SrMg2S3 [P-3m1], Al on Mg's site, in the growth that favours it most by ML-r2SCAN with HSE06 band edges (remark: further charges may be stable) => formation energy with Fermi level in mid gap 0.27 eV
Ca₃B₂N₄ [R3̄m], N on the Ca site (NCa), in the growth limit that most favours this defect by ML-r2SCAN with HSE06 band edges (remark: further charges may be stable) => formation energy with Fermi level in mid gap 5.05 eV
InAl₇O₁₂ [P6̄m2], missing O atom (VO), in the growth limit that most favours this defect by ML-r2SCAN with HSE06 band edges (remark: further charges may be stable) => formation energy with Fermi level in mid gap 2.28 eV
CuVO₃ [R3̄], Ag on the vanadium site (Ag_V) by an ML model of the study of a defect (r2SCAN, against HSE06's band edges) (remark: further charges may be stable) => defect's formation energy in mid-gap, under the growth that favours it 2.82 eV
Hg₃OCl₂ [P1̄], S on the Cl site (SCl), in the growth limit that most favours this defect by ML-r2SCAN with HSE06 band edges (remark: further charges may be stable) => formation energy with Fermi level in mid gap 1.00 eV
Ta₂Ni₃S₈ [Pbam], Cl on the S site (ClS), in the growth limit that most favours this defect by ML-r2SCAN with HSE06 band edges (remark: further charges may be stable) => formation energy with Fermi level in mid gap 0.28 eV
FePSe [P2₁/c], missing Se atom (VSe), in the growth limit that most favours this defect by ML-r2SCAN with HSE06 band edges (remark: further charges may be stable) => formation energy with Fermi level in mid gap 3.01 eV
KZn₄AsP₂ [R3̄m], O on the P site (OP), in the growth limit that most favours this defect by ML-r2SCAN with HSE06 band edges (remark: further charges may be stable) => formation energy with Fermi level in mid gap 1.72 eV
NaAlSiSe₄ [P6̄m2], As on the Si site (AsSi) by an ML model of the study of a defect (r2SCAN, against HSE06's band edges, with one trapped carrier's self-interaction removed) (remark: further charges may be stable) => defect's formation energy in mid-gap, under the growth that favours it 0.99 eV
FrRbY₆S₁₀ [P1̄], Y self-interstitial (Yᵢ), in the growth limit that most favours this defect by ML-r2SCAN with HSE06 band edges (remark: further charges may be stable) => formation energy with Fermi level in mid gap -0.75 eV
Ba₂GeO₄ (dibarium germanate) [P2₁/c], K on the Ba site (KBa), in the growth limit that most favours this defect by ML-r2SCAN with HSE06 band edges (remark: further charges may be stable) => formation energy with Fermi level in mid gap -0.67 eV
Ba₄Ti₃O₁₀ [Fmm2], C at an interstitial site (Cᵢ) by an ML model of the study of a defect (r2SCAN, against HSE06's band edges) (remark: further charges may be stable) => defect's formation energy in mid-gap, under the growth that favours it 2.31 eV